Estimates for ideal, clean interfaces

{"formula": "Pa-3 MgTe2(110) on Pnma ScAlO3(100)", "xc": "ML-estimated r2SCAN+rVV10", "work of separation [J/m²]": 1.17}
{"formula": "Co2MnSn(100) (Fm-3m) deposited on Co2FeAl(100) (Fm-3m)", "xc": "ML-estimated r2SCAN+rVV10", "work of separation [J/m²]": 5.69}
{"formula": "Cu2SiS3(010) (Cc) deposited on La2SiO5(10-1) (P2_1/c)", "xc": "ML-estimated r2SCAN+rVV10", "work of separation [J/m²]": 1.2}
{"formula": "MoO2(010) (P2_1/c) deposited on LiBr(110) (Fm-3m)", "xc": "ML-estimated r2SCAN+rVV10", "remark": "this method failed a lab check: work of separation", "work of separation [J/m²]": 0.58}